pretty sure the ML-estimated shear modulus of As3Er3Eu3P2 is 40 GPa